Surrogate-model predictions

When Be on Si's site next to interstitial Cu in 4H-SiC [P63mc] is calculated with ML-estimated hybrid DFT (HSE06), the binding energy of the complex for Fermi level in the middle of the gap (energy cost of separating the pair) is 2.29 eV.
When the Se_O–Coᵢ complex in polar orthorhombic HfO₂ [Pca2₁, no. 29] is calculated with ML-predicted hybrid DFT (HSE06) (remark: shallow levels aren't counted), the charge-state transition level (+5/+3) referenced to the VBM is 1.26 eV.
We ran ML-estimated DFT (r2SCAN) on migration of the tin interstitial in TiO₂ [I4₁/amd, no. 141] (anatase, doubly positive) and found that its migration barrier is 1.14 eV.
We ran ML-estimated hybrid DFT (HSE06) on the As_N–Sn_Al complex in AlN and found that its binding energy of the complex for As_N[+2] + Sn_Al[+1] -> (As_N-Sn_Al)[+3] (energy cost of separating the pair) is -0.9 eV.
We ran estimated hybrid DFT (HSE06) on La on Zr's site next to Se on O's site in monoclinic ZrO2 [P21/c] and found that its binding energy of the complex for Fermi level at the host's own trapped hole's level (energy cost of separating the pair) is 1.2 eV.
When the P_O–Sn_Ga complex in β-Ga₂O₃ [C2/m, no. 12] is calculated with ML-predicted hybrid DFT (HSE06), the binding energy of the complex for Fermi level in the middle of the gap (energy cost of separating the pair) is -0.35 eV.
When the Hᵢ–Nᵢ complex in argutite (GeO₂) is calculated with surrogate hybrid DFT (HSE06), the binding energy of the complex for Hᵢ[+1] + Nᵢ[+2] -> (Hᵢ-Nᵢ)[+3] (energy cost of separating the pair) is -0.37 eV.